A fitted model's guesses (not simulated directly)

With ML-DFT (r2SCAN), we obtain for a pair of Mn_Ti and Ti_Mn antisite defects in NiMn₄TiS₈ (R3m, #160) (charge: 0) an energy cost of swapping two nearby atoms of 0.08 eV.
Calculations on Tm₈P₄S₃ (C2/m, #12) with ML-hybrid DFT (HSE06) (remark: 4f levels left out) yield an estimated electronic band gap of 0.00 eV.
With an ML model of a learned potential, we obtain for amorphous Sb16Si20Se15S49 a ρ_mass of 2.83 g/cm^3.
Calculations on VSiO(PO₄)₂ (P4/ncc, #130) with ML-r²SCAN+U yield a ΔE_f of -2.60 eV atom⁻¹.